compound, symmetry, theory, magnetisation [T]
CoSn2SbO8, "Cmmm, no. 65", ML-r²SCAN+U, 0.001